- AlGaAs2 (001) [zincblende (100)] on Bi2Se3 (0001): ML-r2SCAN+rVV10 with HSE06 band edges valence offset (film less substrate) 1.00 eV
- Si2N2O (110) on BP (110): ML-r2SCAN+rVV10 with HSE06 band edges valence offset (film less substrate) -2.09 eV
- hexagonal GaN (10-10) on CaGeN2 (100): ML-r2SCAN+rVV10 with HSE06 band edges valence offset (film less substrate) -0.07 eV
- ZnGa2O4 (110) on BaPbO3 (121): ML-r2SCAN+rVV10 with HSE06 band edges valence offset (film less substrate) -0.51 eV
- TmN (100) on Ba3TiS5 (001): ML-r2SCAN+rVV10 with HSE06 band edges (remark: 4f levels left out) valence offset (film less substrate) 0.33 eV
- YAlO3 (100) on ScAlN2 (010) [wurtzite (10-10)]: ML-r2SCAN+rVV10 with HSE06 band edges valence offset (film less substrate) -2.66 eV
- GaP (100) on CaHCl (001): ML-r2SCAN+rVV10 with HSE06 band edges valence offset (film less substrate) 2.38 eV
- P63/mmc CuScO2(11-22) on P63mc InN(11-20): ML-r2SCAN+rVV10 with HSE06 band edges valence offset (film less substrate) 0.16 eV
- MgTa2O6 (100) on SiC2N4 (100), lattice match 2: ML-r2SCAN+rVV10 with HSE06 band edges valence offset (film less substrate) -1.18 eV
- LaOF (001) on Cu2O (111), lattice match 2: ML-r2SCAN+rVV10 with HSE06 band edges valence offset (film less substrate) -2.03 eV
- P-3m1 Ba5Ta4O15(0001) on P63/mmc MoSe2(0001): ML-r2SCAN+rVV10 with HSE06 band edges valence offset (film less substrate) -0.83 eV
- P21/m ZrSe3(001) on Fm-3m GeTe(100): ML-r2SCAN+rVV10 with HSE06 band edges valence offset (film less substrate) -1.00 eV
- C2/c Nb2O5(100) on Cmc21 Mg2AsN3(100): ML-r2SCAN+rVV10 with HSE06 band edges valence offset (film less substrate) -1.23 eV
- InP (110) on InP (111)B: ML-r2SCAN+rVV10 with HSE06 band edges valence offset (film less substrate) -0.06 eV
- Bi2SiO5 (110) on c-BN (100): ML-r2SCAN+rVV10 with HSE06 band edges valence offset (film less substrate) -1.62 eV
- R-3m KPrS2(10-14) on P-31m CaSb2O6(10-11): ML-r2SCAN+rVV10 with HSE06 band edges (remark: 4f levels left out) valence offset (film less substrate) 2.34 eV
- P-3m1 SrMg2Sb2(0001) on Fm-3m BaS(100): ML-r2SCAN+rVV10 with HSE06 band edges valence offset (film less substrate) 2.09 eV
- SnO2 (101) on FeF2 (101), lattice match 2: ML-r2SCAN+rVV10 with HSE06 band edges valence offset (film less substrate) -1.65 eV
- ZnSe (110) on KH (110): ML-r2SCAN+rVV10 with HSE06 band edges valence offset (film less substrate) 1.51 eV
- SnO2 (100) on c-BN (110): ML-r2SCAN+rVV10 with HSE06 band edges valence offset (film less substrate) -1.64 eV
- P63mc CdS(0001)A on P-4m2 AlInAs2(100) [zincblende (110)], fit 2: ML-r2SCAN+rVV10 with HSE06 band edges valence offset (film less substrate) -1.09 eV
- Pnma BaCu2Se2(001) on Fd-3m La2Zr2O7(110): ML-r2SCAN+rVV10 with HSE06 band edges valence offset (film less substrate) 2.87 eV
- MgTe (10-10) on CoSb3 (110): ML-r2SCAN+rVV10 with HSE06 band edges valence offset (film less substrate) -1.30 eV
- CuNbO3 (110) on InF3 (10-11), lattice match 2: ML-r2SCAN+rVV10 with HSE06 band edges valence offset (film less substrate) 4.44 eV
- Ag2SiO3 (011) on CuGaS2 (110): ML-r2SCAN+rVV10 with HSE06 band edges valence offset (film less substrate) -0.82 eV
- RbTbSe2 (10-14) on Si (100): ML-r2SCAN+rVV10 with HSE06 band edges (remark: 4f levels left out) valence offset (film less substrate) -1.24 eV
- Ag2ZnSnS4 (001) on InP (110): ML-r2SCAN+rVV10 with HSE06 band edges valence offset (film less substrate) -0.03 eV
- K2Te (110) on AlGaN2 (100) [wurtzite (11-20)], lattice match 2: ML-r2SCAN+rVV10 with HSE06 band edges valence offset (film less substrate) 0.94 eV
- NaBr (100) on RuTe2 (100): ML-r2SCAN+rVV10 with HSE06 band edges valence offset (film less substrate) -1.88 eV
- Fm-3m LiF(100) on Fm-3m GeTe(100), fit 2: ML-r2SCAN+rVV10 with HSE06 band edges valence offset (film less substrate) -5.09 eV
- PbSe (100) on CuGaSe2 (110): ML-r2SCAN+rVV10 with HSE06 band edges valence offset (film less substrate) 0.20 eV
- F-43m GaN(110) on P-4m2 InGaSb2(100) [zincblende (110)]: ML-r2SCAN+rVV10 with HSE06 band edges valence offset (film less substrate) -1.97 eV